Estimates for ideal, clean interfaces

At the ML-estimated r2SCAN+rVV10 level, hexagonal close-packed Lu(10-11)/cubic MgAg(111) shows a work of separation per unit area of 2.53 J/m^2.
According to ML-estimated r2SCAN+rVV10, R-3m Sb(01-15) on Pm-3m VTc(111) has a work of separation per unit area of 3.36 J/m^2.
According to ML-estimated r2SCAN+rVV10, P42/mnm MoO2(100) on R-3m RbLuSe2(11-20) (remark: this method failed a lab check: work of separation) has a work of separation per unit area of 0.73 J/m^2.
According to ML-estimated r2SCAN+rVV10, Y(0001) on B-ended ZrB2(0001) (aluminium diboride structure) (remark: this method has passed no lab check, and failed one on pairs that react) has an interface separation energy of 5.33 J/m^2.
At the ML-estimated r2SCAN+rVV10 level, cubic ThN(111)/face-centered cubic Au(111) shows a work of separation per unit area of 3.48 J/m^2.
At the ML-estimated r2SCAN+rVV10 level, P42/mnm V8N(100) on Pm-3n Nb3Ge(110) shows a work of separation per unit area of 4.9 J/m^2.
According to ML-estimated r2SCAN+rVV10, Im-3m W(100) on Fd-3m Bi2Ru2O7(100) has a work of separation per unit area of 4.38 J/m^2.
According to ML-estimated r2SCAN+rVV10, orthorhombic Sr2Sn(001)/α-Li3N(10-10) has a work of separation per unit area of 0.61 J/m^2.